Crystal, Method, Specific interfacial energy [J/m²]
Y5Sn3 in contact with GaP(110), ML-r2SCAN, -0.70
Ca5Au3 in contact with O-terminated diamond(100), ML-r2SCAN, -4.39
LuB2 in contact with AlP(001), ML-r2SCAN, 1.02
NiAs in contact with SiGe(100), ML-r2SCAN, 0.76
TaIr3 in contact with AlN(0001), ML-r2SCAN, 2.70
TaNi2 in contact with Si(110), ML-r2SCAN, 0.04
Zr3Ga2 in contact with β-Ga2O3(100), ML-r2SCAN, -2.06
CuAl in contact with Si(111), ML-r2SCAN, 1.02